cubic MnVW2 intermetallic (Fm-3m) was studied in ML-r²SCAN, where its max. atomic moment equals 2.5 Bohr magnetons.